Surrogate-model predictions

crystal & symmetry & case & theory & result \\
\hline
zinc blende GaAs & F$\bar{4}$3m & Cl$_{\mathrm{As}}$-Ga$_{\mathrm{As}}$ complex & ML-predicted hybrid DFT (HSE06) & E$_{b}$ (energy cost of separating the pair) for (Cl$_{\mathrm{As}}$–Ga$_{\mathrm{As}}$)[0] formed from Cl$_{\mathrm{As}}$[+2] + Ga$_{\mathrm{As}}$[-2] 1.23 eV \\
monoclinic HfO$_{2}$ & P2$_{1}$/c & La$_{\mathrm{Hf}}$-Mo$_{\mathrm{Hf}}$ complex & estimated hybrid DFT (HSE06) & E$_{b}$ (energy cost of separating the pair) for (La$_{\mathrm{Hf}}$–Mo$_{\mathrm{Hf}}$)[+1] formed from La$_{\mathrm{Hf}}$[-1] + Mo$_{\mathrm{Hf}}$[+2] 0.67 eV \\
A-La$_{2}$O$_{3}$ & - & Cd$_{\mathrm{La}}$-Li$_{\mathrm{i}}$ complex & ML-hybrid DFT (HSE06) & E$_{b}$ (energy cost of separating the pair) for (Cd$_{\mathrm{La}}$–Li$_{\mathrm{i}}$)[+1] formed from Cd$_{\mathrm{La}}$[0] + Li$_{\mathrm{i}}$[+1] 0.5 eV \\
wurtzite GaN & P63mc & P on N's site next to interstitial Cl & surrogate hybrid DFT (HSE06) & E$_{b}$ (energy cost of separating the pair) for (P$_{\mathrm{N}}$–Cl$_{\mathrm{i}}$)[+1] formed from P$_{\mathrm{N}}$[0] + Cl$_{\mathrm{i}}$[+1] 0.35 eV \\
diamond cubic Si & - & Cl$_{\mathrm{i}}$-Na$_{\mathrm{i}}$ complex & estimated hybrid DFT (HSE06) & E$_{b}$ (energy cost of separating the pair) for (Cl$_{\mathrm{i}}$–Na$_{\mathrm{i}}$)[+1] formed from Cl$_{\mathrm{i}}$[0] + Na$_{\mathrm{i}}$[+1] 0.31 eV \\
cubic diamond (C) & - & Va$_{\mathrm{C}}$-F$_{\mathrm{i}}$ complex & ML-predicted hybrid DFT (HSE06) & E$_{b}$ (energy cost of separating the pair) for (Va$_{\mathrm{C}}$–F$_{\mathrm{i}}$)[-2] formed from Va$_{\mathrm{C}}$[-1] + F$_{\mathrm{i}}$[-1] 2.84 eV \\
alpha-quartz GeO$_{2}$ & - & Br$_{\mathrm{O}}$-Na$_{\mathrm{Ge}}$ complex & ML-hybrid DFT (HSE06) & E$_{b}$ (energy cost of separating the pair) for neutral pair from neutral constituents 6.14 eV \\
monoclinic ZrO$_{2}$ & - & Mg$_{\mathrm{Zr}}$-W$_{\mathrm{Zr}}$ complex & estimated hybrid DFT (HSE06) & E$_{b}$ (energy cost of separating the pair) for (Mg$_{\mathrm{Zr}}$–W$_{\mathrm{Zr}}$)[-2] formed from Mg$_{\mathrm{Zr}}$[-2] + W$_{\mathrm{Zr}}$[0] 0.13 eV \\
4H-SiC & - & Ag$_{\mathrm{C}}$-N$_{\mathrm{i}}$ complex & ML-hybrid DFT (HSE06) & E$_{b}$ (energy cost of separating the pair) for (Ag$_{\mathrm{C}}$–N$_{\mathrm{i}}$)[+1] formed from Ag$_{\mathrm{C}}$[0] + N$_{\mathrm{i}}$[+1] 1.75 eV \\
diamond-cubic Ge & Fd$\bar{3}$m & O$_{\mathrm{i}}$-O$_{\mathrm{i}}$ complex & ML-estimated hybrid DFT (HSE06) & E$_{b}$ (energy cost of separating the pair) for n-type limit, E$_{F}$ = E$_{c}$ 0.6 eV \\
cubic Y2O3 & Ia-3 & Ge on Y's site next to In on Y's site & ML-hybrid DFT (HSE06) & E$_{b}$ (energy cost of separating the pair) for neutral pair from neutral constituents 0.21 eV \\
zinc blende InP & - & substitutional selenium impurity at the phosphorus site paired with a vanadium interstitial defect & estimated hybrid DFT (HSE06) & E$_{b}$ (energy cost of separating the pair) for (Se$_{\mathrm{P}}$–vanadium$_{\mathrm{i}}$)[0] formed from Se$_{\mathrm{P}}$[+1] + vanadium$_{\mathrm{i}}$[0] + e⁻ 0.23 eV \\